A fitted model's guesses for known or invented materials (not simulated directly):

[ML-DFT-r2SCAN] PdTiTe2 (P-3m1, no. 164): shear modulus μ = 31 GPa
[ML-DFT-r2SCAN] Li2Sn2S3(1-10) surface (P-1, no. 2), from the bulk band edges: ionization potential = 4.6 eV
[ML-DFT-r2SCAN] amorphous SiO2/HfO2 gate stack with 50% Ga–50% Tm oxide dipole layer (remark: a learned potential made the glass; this method failed a lab check; the HfO2 is largely crystalline): threshold voltage shift = -0.08 V
[ML-r²SCAN+rVV10 with HSE06 band edges] La-terminated X1 oxyorthosilicate-type La2SiO5(010)/Nb(110) interface: E_c − E_F at the interface = 1.7 eV